Surrogate-model predictions

At the ML-estimated r2SCAN level, W diffusing interstitially in monoclinic hafnia (6+ charge state) shows a migration barrier of 2.44 eV.
At the ML-predicted r2SCAN level, Hf migration by the vacancy mechanism in CoSi2 (Fm-3m) (fluorite-type, on Si's site, paired with a vacancy of Si) shows a migration barrier of 2.24 eV.
According to estimated HSE06, Pt on Si's site next to interstitial O in zinc-blende SiGe (F-43m) (an ordered alloy) (remark: shallow levels aren't counted) has a transition level above valence band (+1/0) of 0.02 eV.
According to ML-HSE06, P on Ga's site next to Te on N's site in wurtzite GaN (P63mc) has a binding energy (positive if they attract) (P_Ga(+2) + Te_N(+1) → P_Ga–Te_N(+3)) of -0.87 eV.
At the ML-HSE06 level, Si on Al's site next to interstitial C in α-Al2O3 (R-3c) (remark: shallow levels aren't counted) shows a transition level above valence band (-2/-3) of 7.14 eV.
According to ML-predicted HSE06, a Cu interstitial defect next to a N interstitial defect in rutile titania (P42/mnm) has a binding energy (positive if they attract) (Cu_i(+2) + N_i(+4) → Cu_i–N_i(+6)) of -0.23 eV.
According to ML-predicted r2SCAN, Be diffusing interstitially in zinc-blende boron nitride (2+ charge state) has a migration barrier of 1.81 eV.
At the surrogate HSE06 level, Cl substituting for O next to interstitial O in rutile germania shows a binding energy (positive if they attract) (Cl_O(+1) + O_i(-2) → Cl_O–O_i(-1)) of 1.44 eV.
According to ML-estimated HSE06, B on Zr's site next to Hf on Zr's site in monoclinic ZrO2 (P21/c) (remark: shallow levels aren't counted) has a transition level above valence band (-1/-2) of 5.06 eV.
At the ML-predicted HSE06 level, Ag substituting for Si next to Al substituting for Hf in zircon-type hafnium orthosilicate shows a binding energy (positive if they attract) (Ag_Si(-2) + Al_Hf(-1) → Ag_Si–Al_Hf(-3)) of 0.18 eV.
At the ML-predicted HSE06 level, As substituting for O next to Sr substituting for La in rhombohedral LAO (R-3c) (remark: shallow levels aren't counted) shows a transition level above valence band (0/-1) of 2.4 eV.
According to ML-estimated HSE06, As substituting for O next to Mo substituting for Ga in beta-gallium(III) oxide (C2/m) (remark: shallow levels aren't counted) has a transition level above valence band (+4/+3) of 1.18 eV.
According to ML-predicted r2SCAN, the O–vacancy pair moving on the Si sublattice in 3C-silicon carbide (2+ charge state) has a migration barrier of 7.48 eV.
At the ML-predicted r2SCAN level, Nb diffusing interstitially in diamond-cubic silicon (1+ charge state) shows a migration barrier of 2.02 eV.
According to estimated HSE06, Sr substituting for Hf next to a Cu interstitial defect in ordered Hf0.5Zr0.5O2 (Pc) (ordered mixed crystal) (remark: shallow levels aren't counted) has a transition level above valence band (-1/-3) of 4.98 eV.
According to ML-estimated HSE06, Ni substituting for Al next to Ti substituting for Al in cubic aluminum arsenide (remark: shallow levels aren't counted) has a transition level above valence band (0/-1) of 1.3 eV.
At the ML-HSE06 level, B substituting for In next to a C interstitial defect in zinc-blende indium(III) phosphide shows a binding energy (positive if they attract) (B_In(0) + C_i(+1) → B_In–C_i(+1)) of 1.15 eV.
At the ML-r2SCAN level, the Sc–vacancy pair moving on the Ru sublattice in hcp ruthenium metal shows a migration barrier of 2.37 eV.
At the ML-estimated HSE06 level, Mn on Y's site next to interstitial Li in cubic Y2O3 (Ia-3) (remark: shallow levels aren't counted) shows a transition level above valence band (0/-1) of 4.77 eV.
According to ML-HSE06, Zr diffusing interstitially in zinc-blende boron arsenide (2+ charge state) has a migration barrier of 2.5 eV.
At the ML-predicted HSE06 level, As at a substitutional site next to a Ni interstitial defect in germanium-I shows a binding energy (positive if they attract) (As_Ge(+1) + Ni_i(0) → As_Ge–Ni_i(+1)) of -0.01 eV.
At the estimated r2SCAN level, Zr diffusing interstitially in fluorite-type calcium fluoride (2+ charge state) shows a migration barrier of 2.07 eV.
According to estimated HSE06, As substituting for N next to Y substituting for Al in wurtzite aluminum nitride (P63mc) has a binding energy (positive if they attract) (As_N(+3) + Y_Al(+1) → As_N–Y_Al(+4)) of 0.96 eV.
According to estimated r2SCAN, H diffusing interstitially in α-quartz silicon dioxide (1- charge state) has a migration barrier of 0.77 eV.
According to ML-HSE06, Be substituting for Ga next to an O interstitial defect in zinc-blende gallium(III) arsenide (F-43m) has a binding energy (positive if they attract) (between neutral defects) of 0.35 eV.
At the estimated HSE06 level, Br substituting for O next to a Fe interstitial defect in bixbyite indium(III) oxide (Ia-3) shows a binding energy (positive if they attract) (Fermi level at the host's own trapped hole's level) of -1.71 eV.
According to ML-estimated HSE06, a Fe interstitial defect next to a Ni interstitial defect in 2H-tungsten disulphide (P63/mmc) has a binding energy (positive if they attract) (Fe_i(0) + Ni_i(0) → Fe_i–Ni_i(0)) of 0.19 eV.
According to estimated HSE06, a W monovacancy next to a Be interstitial defect in 2H-tungsten diselenide has a binding energy (positive if they attract) (between neutral defects) of 3.23 eV.
At the surrogate r2SCAN level, W diffusing interstitially in zinc-blende gallium(III) phosphide (1+ charge state) shows a migration barrier of 1.12 eV.
According to ML-predicted r2SCAN, W diffusing interstitially in ordered zinc-blende In0.5Ga0.5As (1+ charge state) has a migration barrier of 0.73 eV.
According to estimated HSE06, Ca substituting for Sn next to Zn substituting for Sn in cassiterite (stannic oxide) has a binding energy (positive if they attract) (Fermi level at the conduction band's bottom) of -1.5 eV.
According to surrogate HSE06, Hf substituting for Zn next to a Ga monovacancy in IGZO (P2/m) (ordered mixed crystal) has a binding energy (positive if they attract) (Hf_Zn(+2) + v_Ga(-3) → Hf_Zn–v_Ga(-1)) of 2.37 eV.